Approximate values from a learned model for possibly hypothetical materials (not calculations).

When TaB (001) on top of CaSc2O4 (001) is calculated with ML-r2SCAN+rVV10 with HSE06 band edges (remark: this method failed a lab check), the φBn is 1.24 eV.

We ran ML-r2SCAN+rVV10 on trigonal Cl6KNaRe (P-31c) and found that its predicted bandgap is 2.05 eV.